Estimates for ideal, clean interfaces

crystal	method	ideal work of separation [J m-2]
film of HfN(100) on NiB(010)	estimated r2SCAN+rVV10	2.5
film of Ga₂AsP(100) [zincblende (110)] on SrF₂(110)	estimated r2SCAN+rVV10	0.84